Estimates for ideal, clean interfaces

Task: estimate the surrogate r²SCAN+rVV10 result for rhombohedral Zr3O(10-11) on orthorhombic CaNb2O6(100) (remark: this method failed a lab check: work of separation).
Answer: interface separation energy 1.9 J/m²

Q: What does surrogate r²SCAN+rVV10 give for Fd-3m TiW(100) [bcc (100)] on Pm-3m YB6(110)?
A: The interface separation energy is 4.8 J/m².